non-crystalline Si0.53Zr0.26Al0.21O0.79N0.73 was studied in ML-r2SCAN+rVV10 (remark: a learned potential made the glass), where its E_form equals -2.21 eV per atom.
non-crystalline Ga2O3-Al2O3 (43 mol% Al2O3, balance Ga2O3) was studied in ML-r2SCAN+rVV10 (remark: a learned potential made the glass), where its E_form equals -2.51 eV per atom.
Within ML-r2SCAN, non-crystalline Au47B41Na12 (remark: a learned potential made the glass) is found to have an E_form of -0.02 eV per atom.
Within ML-r2SCAN+rVV10, non-crystalline Te63Ge28Se9 (remark: a learned potential made the glass) is found to have an E_form of 0.04 eV per atom.
non-crystalline Si0.59Ca0.41O0.75N0.56 was studied in ML-r2SCAN+rVV10 (remark: a learned potential made the glass), where its E_form equals -2.34 eV per atom.
amorphous Si82Al18 oxynitride with 20% N was studied in ML-r2SCAN+rVV10 (remark: a learned potential made the glass), where its E_form equals -2.54 eV per atom.
Within ML-r2SCAN+rVV10, non-crystalline SiO2-TiO2-ZrO2 (34 mol% TiO2 and 19 mol% ZrO2, balance SiO2) (remark: a learned potential made the glass) is found to have an E_form of -3.18 eV per atom.
Within ML-r2SCAN+rVV10, non-crystalline SnO2-Ga2O3-ZnO-SiO2 (molar ratio 82.5:5.8:6.3:5.3) (remark: a learned potential made the glass) is found to have an E_form of -1.81 eV per atom.
Within ML-r2SCAN, a-Ta51Zr38W11 (remark: a learned potential made the glass) is found to have an E_form of 0.21 eV per atom.
Within ML-r2SCAN+rVV10, non-crystalline C0.7H0.3 (ρ = 1.953 g/cm³) (remark: a learned potential made the glass) is found to have an E_form of 0.26 eV per atom.
non-crystalline C0.4Ge0.4H0.2 (ρ = 1.793 g/cm³) was studied in ML-r2SCAN+rVV10 (remark: a learned potential made the glass), where its E_form equals 0.38 eV per atom.
non-crystalline C66Cu19B15 was studied in ML-r2SCAN (remark: a learned potential made the glass), where its E_form equals 0.35 eV per atom.
Within ML-r2SCAN, a-Co68B21P11 (remark: a learned potential made the glass) is found to have an E_form of -0.08 eV per atom.
Within ML-r2SCAN, a-Fe78B9Ti8Si5 (remark: a learned potential made the glass) is found to have an E_form of 0.01 eV per atom.
Within ML-r2SCAN+rVV10, non-crystalline Si0.63Al0.37O0.95N0.58 (remark: a learned potential made the glass) is found to have an E_form of -2.25 eV per atom.
non-crystalline SnO2-In2O3-ZnO-ZrO2 (molar ratio 36.5:17.6:32.9:12.9) was studied in ML-r2SCAN+rVV10 (remark: a learned potential made the glass), where its E_form equals -1.96 eV per atom.